A fitted model's guesses for real and hypothetical materials (not first-principles results):

Calculations on the (100) facet of Sr3TeO6 [Pa-3] with ML-DFT-r2SCAN yield an ionization energy of 4.19 eV. With ML-r²SCAN+rVV10, we obtain for a-La0.4Zr0.23Al0.22Ta0.15O1.765 (remark: a learned potential made the glass) a Young's modulus of 102 GPa. With ML-DFT-r2SCAN, we obtain for BaCaMgWO6 [P1] a predicted band gap of 3.57 eV. With ML-r²SCAN+rVV10, we obtain for Sn2Te3 [P4/nmm] a shear modulus of 12.1 GPa. Calculations on the (11-20) surface of YFe3IrAs12 [R-3] (from the bulk band edges) with ML-r²SCAN+rVV10 yield an ionization energy of 4.76 eV. With ML-DFT-r2SCAN, we obtain for neutral v_Pt in Sr2Pt3Ga [R-3m] (Pt-rich) a defect formation energy of 2.12 eV. With ML-DFT-r2SCAN, we obtain for a dilute Ni solute in Y [I4/mmm] a heat of solution from its element of 0.32 eV. Calculations on CeUSi4Os4 [I4/mmm] with ML-DFT-r2SCAN yield an energy of formation of -0.67 eV/atom. Calculations on the NdRhO3 (011) (Pnma)/Mg2Sn (110) (Fm-3m) interface, fit 2 with ML-r²SCAN+rVV10 (remark: this method failed a lab check) yield a work of separation of 2.58 J/m². With ML-r²SCAN+rVV10, we obtain for the (311) facet of Sr12Al3O4 [Im-3] a surface energy of 0.70 J/m2. With ML-DFT-r2SCAN, we obtain for the (001) facet of NiPt5 [I4/mmm] a work function of 5.43 eV. Calculations on the a-SiO2/a-HfO2 heterostructure with a ternary oxide interlayer of 50 cation% Ho and 50 cation% Li with ML-DFT-r2SCAN (remark: a learned potential made the glass; this method failed a lab check; the HfO2 is largely crystalline) yield a threshold shift of -0.662 V.